ML-DFT-r2SCAN gives YScZn<sub>4</sub> intermetallic in F-43m, No. 216 a volumetric mass density of 6.09 g cm⁻³.

ML-r²SCAN shifted to the HSE06 gap gives K<sub>2</sub>ThGe<sub>6</sub>O<sub>15</sub> in P-1, No. 2 an optical absorption coefficient for vertical transitions at a wavelength of 589 nm of 0.0 per μm.

ML-DFT-r2SCAN gives Ba3Na2TbAlVO9 in R-3c a Frohlich constant for electrons of 6.0.

ML-rev-vdW-DF2 gives FrO (francium oxide) in R-3m, No. 166 a predicted E<sub>g</sub>^dir of 1.34 eV.

ML-DFT-r2SCAN gives NbGe (niobium germanide) in P2<sub>1</sub>/c, No. 14 a ρ<sub>0</sub> × λ of 29.5 ×10⁻¹⁶ Ω m².

ML-r²SCAN+U gives PtVO<sub>4</sub> (platinum vanadium oxide) in Pmc2<sub>1</sub>, No. 26 an energy offset of the next same-spin conduction band of 0.05 eV.

ML-DFT-r2SCAN predicts that La<sub>3</sub>In<sub>5</sub>Mo<sub>3</sub> intermetallic in P-62m, No. 189 has a daylight transmittance of a 10 nm film of 19.1 %.

ML-r²SCAN+rVV10 predicts that Na<sub>2</sub>PtS<sub>2</sub> (sodium platinum sulfide) in Immm, No. 71 (at T = 300 K) has a frequency at 50% cumulative lattice thermal conductivity of 62.4 cm⁻¹.

ML-HSE06+D3 predicts that Bi<sub>4</sub>Te<sub>5</sub>O in P-1, No. 2 has a magnetization M of 0.000 Bohr magnetons per atom.

ML-r²SCAN+U predicts that NiIrSeO6 in P-31c has a spin polarisation of the current of -74 %.

ML-r²SCAN+rVV10 and r²SCAN gives As<sub>2</sub>CdSiS<sub>2</sub>Se<sub>2</sub> in P-1, No. 2 an absolute infrared intensity of the most intense band of 448 km/mol.

ML-r²SCAN+rVV10 gives RbRu(NAs3)6(ClO4)2Cl2 in R-3 a volumetric mass density of 4.15 g cm⁻³.